Estimated by a model fitted to DFT

Within ML-predicted HSE06, Be substituting for Hf next to Cr in an interstitial position in monoclinic hafnium oxide (#14) is found to have a pairing energy (energy cost of separating the pair) for (Be_{Hf}–Cr_{i})^{3+} formed from Be_{Hf}^{0} + Cr_{i}^{3+} of 2.56 eV.